Machine-learning estimates, not calculations

We ran surrogate r²SCAN+rVV10 on Pnnm CuSe2(010) on R-3c Al6Ge5(10-11) (remark: this method failed a lab check: work of separation) and found that its work per unit area to separate the interface into two free surfaces is 1.38 J/m^2.

We ran surrogate r²SCAN+rVV10 on HfC(100) [Fm-3m] deposited on ScAs(100) [Fm-3m] and found that its work per unit area to separate the interface into two free surfaces is 1.06 J/m^2.

We ran surrogate r²SCAN+rVV10 on Au(100) [Fm-3m] deposited on Ti2N(111) [P42/mnm] and found that its work per unit area to separate the interface into two free surfaces is 3.79 J/m^2.

We ran surrogate r²SCAN+rVV10 on La(111)/NaTaO3(001) (orthorhombic perovskite structure) (remark: this method failed a lab check: a work of adhesion's change between two substrates) and found that its reversible work per unit area to separate the interface into two free surfaces is 1.52 J/m^2.

We ran surrogate r²SCAN+rVV10 on AuSn4(001) [Ccce] deposited on Ag2GeS3(010) [Cmc21] (remark: this method failed a lab check: work of separation) and found that its work per unit area to separate the interface into two free surfaces is 0.77 J/m^2.

When I4/mcm Hf2Si(211) on P4/nmm BaHI(001) is calculated with surrogate r²SCAN+rVV10 (remark: this method failed a lab check: work of separation), the work per unit area to separate the interface into two free surfaces is 0.57 J/m^2.

We ran surrogate r²SCAN+rVV10 on ZrSiO4(100) [I41/amd] deposited on TbPO4(100) [I41/amd] and found that its work per unit area to separate the interface into two free surfaces is 2.1 J/m^2.

When Mo(110) on LaInO3(001) (orthorhombic perovskite structure) is calculated with surrogate r²SCAN+rVV10 (remark: this method failed a lab check: a work of adhesion's change between two substrates), the reversible work per unit area to separate the interface into two free surfaces is 2.58 J/m^2.

When PrMg(110) [Pm-3m] deposited on Co2FeSi(110) [Fm-3m] is calculated with surrogate r²SCAN+rVV10, the work per unit area to separate the interface into two free surfaces is 2.99 J/m^2.

We ran surrogate r²SCAN+rVV10 on SiSe2(010) [Ibam] deposited on Sb2Se3(100) [Pnma] and found that its work per unit area to separate the interface into two free surfaces is 0.15 J/m^2.

When Co2FeAl(100) [Fm-3m] deposited on Nb(100) [Im-3m] is calculated with surrogate r²SCAN+rVV10, the work per unit area to separate the interface into two free surfaces is 4.55 J/m^2.

When SiGe(110) [F-43m] deposited on KNiF3(100) [Pm-3m] is calculated with surrogate r²SCAN+rVV10, the work per unit area to separate the interface into two free surfaces is 0.61 J/m^2.

When Pt(001)/BeAl2O4(100) (olivine structure) is calculated with surrogate r²SCAN+rVV10 (remark: this method failed a lab check: a work of adhesion's change between two substrates), the reversible work per unit area to separate the interface into two free surfaces is 1.85 J/m^2.

When MgAu(110) [Pm-3m] deposited on Pd2Si(10-10) [P-62m] is calculated with surrogate r²SCAN+rVV10, the work per unit area to separate the interface into two free surfaces is 2.42 J/m^2.

We ran surrogate r²SCAN+rVV10 on Os(0001)/ZrN(001) (rock salt structure) (remark: this method has passed no lab check, and failed one on pairs that react) and found that its reversible work per unit area to separate the interface into two free surfaces is 3.22 J/m^2.

We ran surrogate r²SCAN+rVV10 on Ag(100) [Fm-3m] deposited on Zr3Al3C5(0001) [P63/mmc] and found that its work per unit area to separate the interface into two free surfaces is 2.39 J/m^2.

When WN(0001) [P-6m2] deposited on Ba5Nb4O15(0001) [P-3m1] is calculated with surrogate r²SCAN+rVV10 (remark: this method failed a lab check: work of separation), the work per unit area to separate the interface into two free surfaces is 1.16 J/m^2.

When Fd-3m LaRh2(111) on Pa-3 PdSb2(111) is calculated with surrogate r²SCAN+rVV10, the work per unit area to separate the interface into two free surfaces is 2.85 J/m^2.

We ran surrogate r²SCAN+rVV10 on HfSi2(021) [Cmcm] deposited on Mg3Sb2(10-11) [P-3m1] (remark: this method failed a lab check: work of separation) and found that its work per unit area to separate the interface into two free surfaces is 0.8 J/m^2.

When InTe(111) [Fm-3m] deposited on Sr2NBr(10-14) [R-3m] is calculated with surrogate r²SCAN+rVV10 (remark: this method failed a lab check: work of separation), the work per unit area to separate the interface into two free surfaces is 0.58 J/m^2.

When YPt2(110) [Fd-3m] deposited on Zr(0001) [P63/mmc] is calculated with surrogate r²SCAN+rVV10, the work per unit area to separate the interface into two free surfaces is 4.15 J/m^2.

When NbAs2(20-1) [C2/m] deposited on Ti4O5(001) [I4/m] is calculated with surrogate r²SCAN+rVV10, the work per unit area to separate the interface into two free surfaces is 2.23 J/m^2.

We ran surrogate r²SCAN+rVV10 on I4/mmm In(001) on Pm-3m NbO(110) and found that its work per unit area to separate the interface into two free surfaces is 1.63 J/m^2.

When SrPd2(111) [Fd-3m] deposited on Pd5B2(100) [C2/c] is calculated with surrogate r²SCAN+rVV10, the work per unit area to separate the interface into two free surfaces is 2.68 J/m^2.